Estimates, from a fitted model

# ML-estimated volume per atom [Å³]; ML-estimated thermal conductivity [W/m·K]; ML-estimated coefficient of thermal expansion [10⁻⁶/K]
BaTaCu3S9, 21.6 0.90 13
F3 H2, 10.38 2.83 37
Ca3SiI2O4, 20.2 2.25 16
Cl2 H4 N2 Ni1 O6, 11.90 1.65 27
Ho2Co3B6, 10.44 22.4 8
As1 Rb1 S3 Zn1, 26.1 0.91 24
Eu3V3H2Se7O28, 13.30 1.73 14
K3NdSi3H2O10, 14.02 1.24 16